Surrogate-model predictions

{"formula": "R3̄m TlBiS₂(0001) on R3̄m TlSbTe₂(112̄0)", "xc": "ML-predicted r²SCAN+rVV10", "W_sep [J/m2]": 0.27}
{"formula": "P3̄m1 CaI₂(0001) on R3̄m KErS₂(101̄4)", "xc": "ML-predicted r²SCAN+rVV10", "W_sep [J/m2]": 0.22}
{"formula": "P6/mmm SrAg5(0001) on Im-3m Li(111)", "xc": "ML-predicted r²SCAN+rVV10", "W_sep [J/m2]": 1.66}
{"formula": "Fddd BaAu2P4(001) on Pnnm OsSb2(010)", "xc": "ML-predicted r²SCAN+rVV10", "W_sep [J/m2]": 1.36}
{"formula": "P6222 TaGe2(10-10) on I4/mmm Sr4As2O(001)", "xc": "ML-predicted r²SCAN+rVV10", "remark": "this method failed a lab check: work of separation", "W_sep [J/m2]": 1.62}
{"formula": "Fd3̄m LuIr₂(110) on Fd3̄m ZrW₂(110)", "xc": "ML-predicted r²SCAN+rVV10", "W_sep [J/m2]": 6.21}
{"formula": "I4/mcm Nb₅Si₃(101) on R3̄ ZnSnF₆(011̄2)", "xc": "ML-predicted r²SCAN+rVV10", "remark": "this method failed a lab check: work of separation", "W_sep [J/m2]": 2.26}
{"formula": "Cmcm NiB(111) on Fm3̄m Rh(110)", "xc": "ML-predicted r²SCAN+rVV10", "W_sep [J/m2]": 4.27}
{"formula": "Pmn21 Te2SO7(010) on P212121 BeO2H2(001)", "xc": "ML-predicted r²SCAN+rVV10", "W_sep [J/m2]": 0.41}
{"formula": "Pnma Ni2Ge(001) on I41md NbAs(103)", "xc": "ML-predicted r²SCAN+rVV10", "W_sep [J/m2]": 2.83}
{"formula": "V(110) on ZnTiO3(0001) (ilmenite structure)", "xc": "ML-predicted r²SCAN+rVV10", "remark": "this method failed a lab check: a work of adhesion's change between two substrates", "W_sep [J/m2]": 2.13}
{"formula": "Fm3̄m CoSi₂(110) on P1̄ CaGe₂O₅(101̄)", "xc": "ML-predicted r²SCAN+rVV10", "remark": "this method failed a lab check: work of separation", "W_sep [J/m2]": 2.09}
{"formula": "P63/mmc Mg(0001) on Fm-3m HoS(100)", "xc": "ML-predicted r²SCAN+rVV10", "W_sep [J/m2]": 0.92}
{"formula": "I4/mmm La₂BiO₂(103) on P6₃mc PbI₂(0001) [4H polytype]", "xc": "ML-predicted r²SCAN+rVV10", "remark": "this method failed a lab check: work of separation", "W_sep [J/m2]": 0.5}
{"formula": "Cmcm BaPd(010) on P3̄m1 MgCl₂(0001)", "xc": "ML-predicted r²SCAN+rVV10", "remark": "this method failed a lab check: work of separation", "W_sep [J/m2]": 0.28}
{"formula": "P6/mmm TaB₂(101̄1) on P6₃/mmc BaAgSb(112̄0)", "xc": "ML-predicted r²SCAN+rVV10", "remark": "this method failed a lab check: work of separation", "W_sep [J/m2]": 1.4}
{"formula": "R32 Ni3Se2(01-12) on Pnma Ni2Si(101)", "xc": "ML-predicted r²SCAN+rVV10", "W_sep [J/m2]": 1.92}
{"formula": "P6/mmm LaGa₂(0001) on Pm3̄m ZrRu(100)", "xc": "ML-predicted r²SCAN+rVV10", "W_sep [J/m2]": 3.77}
{"formula": "interface between Au(001) and Nb-terminated NbB₂(0001)", "xc": "ML-predicted r²SCAN+rVV10", "remark": "this method has passed no lab check, and failed one on pairs that react", "W_sep [J/m2]": 4.31}
{"formula": "P6/mmm VB₂(101̄2) on Fm3̄m Ag(100)", "xc": "ML-predicted r²SCAN+rVV10", "W_sep [J/m2]": 2.76}
{"formula": "Immm Rb₂PtS₂(013) on Fm3̄m NaF(100)", "xc": "ML-predicted r²SCAN+rVV10", "W_sep [J/m2]": 0.44}
{"formula": "I4/mmm WSi₂(110) on P3̄m1 TiSe₂(0001)", "xc": "ML-predicted r²SCAN+rVV10", "W_sep [J/m2]": 0.95}
{"formula": "Re(0001) on Y2Si2O7(110) (thortveitite structure)", "xc": "ML-predicted r²SCAN+rVV10", "remark": "this method failed a lab check: a work of adhesion's change between two substrates", "W_sep [J/m2]": 1.22}
{"formula": "R3m NiS(022̄1) on P6₃/mmc Ti₂GaC(0001)", "xc": "ML-predicted r²SCAN+rVV10", "W_sep [J/m2]": 4.42}